Rough figures, taken from calculations and perturbed at random

At the approximate HSE06 level, the 1NN complex of Li at a site normally held by Mg with Li at a site normally held by Mg in rock-salt MgO shows a binding energy (positive if they attract) (Li_Mg(-1) + Li_Mg(-1) → Li_Mg–Li_Mg(-2)) of -0.68 eV.
According to approximate HSE06, Al at a site normally held by In and N substituting for O on neighbouring sites in bixbyite In2O3 [Ia-3] (remark: the host may rearrange around Al_In–N_O(+3)) has a fixed-charge binding energy for Al_In(0) + N_O(+3) → Al_In–N_O(+3) of 1.21 eV.
At the approximate HSE06 level, a B_Be substitution paired with B substituting for Be in wurtzite BeO shows a transition level above valence band (0/-1) of 7.41 eV.
According to approximate HSE06, the B_Si-B_Si pair in Si2N2O [Cmc21] (remark: the host may rearrange around B_Si–B_Si(0)) has a neutral complex dissociation energy of 1.35 eV.